# Approximate values from a learned model for known or invented materials (not simulated directly)

Calculations on the hexagonal Sr(0001)/orthorhombic CaSO4(001) contact with ML-r2SCAN+rVV10 with HSE06 band edges (remark: this method failed a lab check) yield an n-type barrier height of 1.6 eV.